Surrogate-model predictions for materials that may not exist

At the ML-DFT-r2SCAN level, CaAu₂Ge₃ [#139] shows a small-sphere absorption in water over the 700–1350 nm range of 5.4 μm²/μm³. According to ML-DFT-r2SCAN, Sc₇Ge₁₂Pt₄₆ [#4] has a small-sphere absorption in water over the 700–1350 nm range of 3.7 μm²/μm³.